# Predictions of a model fitted to DFT for real and hypothetical materials (not first-principles results)

HfZrO4(101) (P-1) [baddeleyite (-101)]/Y3Ga5O12(110) (Ia-3d) interface by ML-r²SCAN+rVV10 with HSE06 band edges → valence offset (film less substrate) 0.38 eV
amorphous Hf0.64Zr0.36O0.8N0.8 by ML-r²SCAN+rVV10 (remark: a learned potential made the glass) → formation energy -2.68 eV/atom